Approximate values from a learned model.

With an ML model of a learned potential, we obtain for amorphous Sb41As9Si29Se21 a mass density (ρ) of 4.80 g/cm^3.